Surrogate-model predictions

{"formula": "tetragonal Ba2Nb5O9 (001)/hexagonal WC (10-10) junction", "xc": "ML-predicted r²SCAN+rVV10", "work of separation (WoS) [J/m²]": 3.09}
{"formula": "Cmcm V2B3(111) on P-3m1 Sb2Te(0001)", "xc": "ML-predicted r²SCAN+rVV10", "work of separation (WoS) [J/m²]": 1.28}
{"formula": "AuCu3-type TmIn3 (111)/cubic YH2 (111) junction", "xc": "ML-predicted r²SCAN+rVV10", "work of separation (WoS) [J/m²]": 1.59}
{"formula": "rhombohedral LaCuO3 (11-20)/rhombohedral GeTe (11-20) junction", "xc": "ML-predicted r²SCAN+rVV10", "remark": "this method failed a lab check: work of separation", "work of separation (WoS) [J/m²]": 1.31}
{"formula": "Ta (110) on a Ca-terminated orthorhombic perovskite-type CaZrO3 (010) substrate", "xc": "ML-predicted r²SCAN+rVV10", "remark": "this method failed a lab check: a work of adhesion's change between two substrates", "interfacial cleavage energy [J/m²]": 1.68}
{"formula": "hexagonal Nb2GaC (0001)/monoclinic NbTe2 (20-1) junction", "xc": "ML-predicted r²SCAN+rVV10", "work of separation (WoS) [J/m²]": 2.24}
{"formula": "orthorhombic AuSn4 (001)/trigonal La2O3 (0001) junction", "xc": "ML-predicted r²SCAN+rVV10", "remark": "this method failed a lab check: work of separation", "work of separation (WoS) [J/m²]": 0.68}
{"formula": "Pm-3m LiTl(100) on R-3c LaAlO3(10-14)", "xc": "ML-predicted r²SCAN+rVV10", "remark": "this method failed a lab check: work of separation", "work of separation (WoS) [J/m²]": 1.09}
{"formula": "bcc Cs (110)/rhombohedral KLaS2 (10-11) junction", "xc": "ML-predicted r²SCAN+rVV10", "remark": "this method failed a lab check: work of separation", "work of separation (WoS) [J/m²]": 0.35}
{"formula": "tetragonal Ta2Se (001)/rock-salt HoS (100) junction", "xc": "ML-predicted r²SCAN+rVV10", "work of separation (WoS) [J/m²]": 0.82}
{"formula": "B2 HoRh (111)/β-Ta2N (10-10) junction", "xc": "ML-predicted r²SCAN+rVV10", "work of separation (WoS) [J/m²]": 3.84}
{"formula": "tetragonal TiAlN2 (001) [rock salt (100)]/orthorhombic LaRh (010) junction", "xc": "ML-predicted r²SCAN+rVV10", "work of separation (WoS) [J/m²]": 2.11}
{"formula": "Pm-3m CsAu(110) on F-43m ScNiBi(110)", "xc": "ML-predicted r²SCAN+rVV10", "work of separation (WoS) [J/m²]": 1.22}
{"formula": "Ca (111) on a Ru-terminated caesium chloride-type RuSi (111) substrate", "xc": "ML-predicted r²SCAN+rVV10", "remark": "this method has passed no lab check, and failed one on pairs that react", "interfacial cleavage energy [J/m²]": 2.7}
{"formula": "tetragonal Hf2Si (001)/cubic Mg2Ge (110) junction", "xc": "ML-predicted r²SCAN+rVV10", "remark": "this method failed a lab check: work of separation", "work of separation (WoS) [J/m²]": 2.37}
{"formula": "hexagonal ZnS (10-10)/trigonal HfSe2 (0001) junction", "xc": "ML-predicted r²SCAN+rVV10", "work of separation (WoS) [J/m²]": 0.3}